Machine-learning estimates, not calculations

crystal & symmetry & system & theory & result \\
\hline
monoclinic HfO2 & P21/c & In on Hf's site next to Y on Hf's site & ML-HSE06 & E_bind (positive if bound) for In_Hf′ + Y_Hf′ → (In_Hf–Y_Hf)′′ -0.15 eV \\
beta-silicon carbide & - & fluorine interstitial paired with a silver atom occupying a carbon lattice site (F_i–Ag_C) & estimated HSE06 & E_bind (positive if bound) for Ag_C× + F_i′ → (Ag_C–F_i)′ 1.32 eV \\